{"compound": "Pd3TaS4", "space_group": "#215", "method": "ML-r2SCAN", "single-crystal elastic constant C11 [GPa]": 58}
{"compound": "Ca2Zn4AlIn3", "space_group": "P3m1", "method": "ML-r2SCAN", "single-crystal elastic constant C11 [GPa]": 85}
{"compound": "CaLa2BiN", "space_group": "#123", "method": "ML-r2SCAN+rVV10", "single-crystal elastic constant C11 [GPa]": 126}
{"compound": "Mg2Pd9Sn", "space_group": "#123", "method": "ML-r2SCAN", "single-crystal elastic constant C11 [GPa]": 177}